Im-3m Nb(110) on Pnma LaCrO3(100) was studied in ML-r2SCAN+rVV10, where its closest atomic contact across the interface equals 2.08 Å.

Within ML-r2SCAN+rVV10, P63/mmc Ti2AlN(0001) grown on Fm-3m Sc(100) is found to have a closest atomic contact across the interface of 2.81 Å.

P-3m1 TiTe2(0001) grown on Cmcm BaPdS2(110) was studied in ML-r2SCAN+rVV10, where its closest atomic contact across the interface equals 3.46 Å.

C2/m TaAs2(10-1) grown on Fm-3m ZrN(100) was studied in ML-r2SCAN+rVV10, where its closest atomic contact across the interface equals 2.70 Å.